{"compound": "a-Ga21Ge26Se53", "method": "ML-r²SCAN+rVV10", "remark": "a learned potential made the glass", "formation energy [eV/atom]": -0.3}
{"compound": "amorphous Si42B49Ge9", "method": "ML-DFT-r2SCAN", "remark": "a learned potential made the glass", "formation energy [eV/atom]": 0.2}
{"compound": "a-B80H20 (mass density 2.187 g cm⁻³)", "method": "ML-r²SCAN+rVV10", "remark": "a learned potential made the glass", "formation energy [eV/atom]": 0.2}
{"compound": "amorphous Zn40Co28Ga23Al9 oxide", "method": "ML-r²SCAN+rVV10", "remark": "a learned potential made the glass", "formation energy [eV/atom]": -1.9}
{"compound": "a-Nb9Se45S46", "method": "ML-r²SCAN+rVV10", "remark": "a learned potential made the glass", "formation energy [eV/atom]": -0.1}
{"compound": "amorphous Sn62Zr16Ga14Hf8 oxide", "method": "ML-r²SCAN+rVV10", "remark": "a learned potential made the glass", "formation energy [eV/atom]": -2.2}
{"compound": "amorphous Si9Sb6Te81Se4", "method": "ML-r²SCAN+rVV10", "remark": "a learned potential made the glass", "formation energy [eV/atom]": 0.1}
{"compound": "a-Ba31Sb22Se47", "method": "ML-r²SCAN+rVV10", "remark": "a learned potential made the glass", "formation energy [eV/atom]": -1.1}